{"formula": "Na5InTe4", "sg": "P21/m", "xc": "ML-DFT-r2SCAN", "vibrational free energy F_vib at T = 298 K [meV per atom]": -59}
{"formula": "NiHg2Na2Br8", "sg": "C2/m, no. 12", "xc": "ML-r2SCAN+rVV10", "vibrational free energy F_vib at T = 298 K [meV per atom]": -66}
{"formula": "VLi2KS4", "sg": "Ama2, no. 40", "xc": "ML-r2SCAN+rVV10", "vibrational free energy F_vib at T = 298 K [meV per atom]": -2}
{"formula": "Mo2O4H", "sg": "P1, no. 1", "xc": "ML-r2SCAN+U", "vibrational free energy F_vib at T = 298 K [meV per atom]": 83}
{"formula": "Ag2BaF6", "sg": "Pnma, no. 62", "xc": "ML-DFT-r2SCAN", "vibrational free energy F_vib at T = 298 K [meV per atom]": -14}
{"formula": "Cs4SnP2S8", "sg": "Ibam", "xc": "ML-r2SCAN+rVV10", "vibrational free energy F_vib at T = 298 K [meV per atom]": -30}
{"formula": "Y2Te3", "sg": "R-3c", "xc": "ML-DFT-r2SCAN", "vibrational free energy F_vib at T = 298 K [meV per atom]": -58}
{"formula": "CrNaGe2O6", "sg": "C2/c, no. 15", "xc": "ML-r2SCAN+U", "vibrational free energy F_vib at T = 298 K [meV per atom]": 50}
{"formula": "AlSi4S8", "sg": "F-43m, no. 216", "xc": "ML-DFT-r2SCAN", "vibrational free energy F_vib at T = 298 K [meV per atom]": 19}
{"formula": "SnRa2O4", "sg": "P42/ncm, no. 138", "xc": "ML-DFT-r2SCAN", "vibrational free energy F_vib at T = 298 K [meV per atom]": 2}
{"formula": "DyLiSe2", "sg": "Pnma", "xc": "ML-r2SCAN+rVV10", "vibrational free energy F_vib at T = 298 K [meV per atom]": -29}
{"formula": "Pt3Rb2S4", "sg": "Fmmm, no. 69", "xc": "ML-r2SCAN+rVV10", "vibrational free energy F_vib at T = 298 K [meV per atom]": -31}